Rough figures, taken from calculations and perturbed at random.

Going by approximate HSE06 hybrid DFT, the pairing energy (neutral pair from neutral constituents, isolated defects minus complex) for the Mg_Zn–Ga_Zn center in monoclinic indium gallium zinc oxide (P2/m, #10, chemically ordered alloy) should be about -0.09 eV.
If approximate HSE06 hybrid DFT is used for the Mn_Ga–F_N center in gallium(III) nitride, the resulting pairing energy (neutral pair from neutral constituents, isolated defects minus complex) is about 1.8 eV.
The approximate HSE06 hybrid DFT prediction for the pairing energy (neutral pair from neutral constituents, isolated defects minus complex) of the Sr_Hf–Nb_Hf center in monoclinic hafnium dioxide (remark: the host may rearrange around Sr_Hf(0)) is about 2.67 eV.
The approximate HSE06 hybrid DFT number for the pairing energy (neutral pair from neutral constituents, isolated defects minus complex) of Cd on Ga's site next to a vacancy of P in zinc-blende GaP (F-43m) (remark: v_P can rearrange into a lower defect) is about 2.22 eV.
Property: pairing energy (neutral pair from neutral constituents, isolated defects minus complex); system: the N_O–Ga_Zr center in m-zirconium oxide; approximate HSE06 hybrid DFT value: about 2.60 eV.
In approximate HSE06 hybrid DFT, the pairing energy (neutral pair from neutral constituents, isolated defects minus complex) associated with Ge on Al's site next to a vacancy of Al in α-Al2O3 (R-3c) (remark: Ge_Al–v_Al can rearrange into a lower defect; v_Al can rearrange into a lower defect) is about 5.33 eV.
When the P_In–P_In center in indium(III) phosphide is treated with approximate HSE06 hybrid DFT, the pairing energy (neutral pair from neutral constituents, isolated defects minus complex) is about 1.05 eV.
For the pairing energy (neutral pair from neutral constituents, isolated defects minus complex) of the Ta_Hf–Al_Zr center in monoclinic ordered Hf0.5Zr0.5O2 (Pc, #7, chemically ordered alloy), approximate HSE06 hybrid DFT yields 3.4 eV.
The approximate HSE06 hybrid DFT data give the pairing energy (neutral pair from neutral constituents, isolated defects minus complex) for the H_i–F_i center in monoclinic hafnium dioxide (P21/c, #14) (remark: F_i–H_i can rearrange into a lower defect; the host may rearrange around F_i(0); F_i can rearrange into a lower defect) as about 5.27 eV.
